Within ML-HSE06 + spin-orbit coupling, the Al₀.₂₅Ga₀.₇₅As₀.₂₅Sb₀.₇₅–InAs heterointerface (substrate: InAs(001)) is found to have a predicted energy gap of InAs of 0.29 eV. the Al₀.₅₆₂₅In₀.₄₃₇₅As–AlSb₀.₁₂₅As₀.₈₇₅ heterointerface (substrate: AlAs₀.₆₂₅P₀.₃₇₅(001)) was studied in ML-HSE06 + spin-orbit coupling, where its predicted energy gap of AlAs₀.₈₇₅Sb₀.₁₂₅ equals 1.5 eV. Within ML-HSE06 + spin-orbit coupling, the GaSb₀.₂₅As₀.₇₅–Ga₀.₉₃₇₅Al₀.₀₆₂₅As heterointerface (substrate: GaAs(001)) is found to have a predicted energy gap of Al₀.₀₆₂₅Ga₀.₉₃₇₅As of 1.4 eV. Within ML-HSE06 + spin-orbit coupling, the MgS–Ga₀.₇₅Al₀.₂₅P heterointerface (substrate: ZnSe(001)) is found to have a predicted energy gap of Al₀.₂₅Ga₀.₇₅P of 1.8 eV.